crystal  functional  remark  work of separation [J/m²]
tetragonal AgIn5Se8(001) grown on cubic silicon(100), lattice match 3  ML-r²SCAN+rVV10  this method failed a lab check  1.1
Pm-3m LiTl(110) on Fm-3m ThO2(110)  ML-r²SCAN+rVV10  this method failed a lab check  1.2
titanium dioxide (101) (I4_1/amd) grown on YAlN2(100) (Pmc2_1) [wurtzite (11-20)]  ML-r²SCAN+rVV10  this method failed a lab check  1.9
hexagonal molybdenum mononitride (10-10) grown on cubic ScAuSn(110)  ML-r²SCAN+rVV10  this method failed a lab check  2.6
rhombohedral thallium bismuth sulfide (10-14) grown on silica(110) (I-42d)  ML-r²SCAN+rVV10  this method failed a lab check  1.2
layered lithium niobite (0001) grown on tetragonal Si3Ge(110) [diamond structure (100)]  ML-r²SCAN+rVV10  this method failed a lab check  0.9
P-3m1 SrMg2Bi2(10-11) on P-4m2 HgCdTe2(100) [zincblende (110)]  ML-r²SCAN+rVV10  this method failed a lab check  0.5
cubic rubidium bromide (100) grown on antifluorite potassium telluride (111)  ML-r²SCAN+rVV10  this method failed a lab check  0.2
monoclinic CuAl(001) grown on cubic zirconium carbide (100)  ML-r²SCAN+rVV10  this method failed a lab check  2.5
orthorhombic zirconium digermanide (010) grown on chalcopyrite-type CuPN2(110), lattice match 2  ML-r²SCAN+rVV10  this method failed a lab check  2.5
monoclinic CuAl(001) grown on monoclinic scandium tantalate (010)  ML-r²SCAN+rVV10  this method failed a lab check  1.1
rhombohedral thallium bismuth sulfide (10-14) grown on P-AuBr(001)  ML-r²SCAN+rVV10  this method failed a lab check  0.3
cubic MgAg(100) grown on face-centered cubic rhodium(111)  ML-r²SCAN+rVV10  this method failed a lab check  3.2
tetragonal molybdenum dioxide (100) grown on orthorhombic calcium orthostannate (101)  ML-r²SCAN+rVV10  this method failed a lab check  1.2
zinc-blende boron nitride (110) grown on corundum-type Mg4Nb2O9(0001)  ML-r²SCAN+rVV10  this method failed a lab check  0.5
tetragonal CuMnAs(001) grown on cubic lanthanum monosulfide (100)  ML-r²SCAN+rVV10  this method failed a lab check  1.9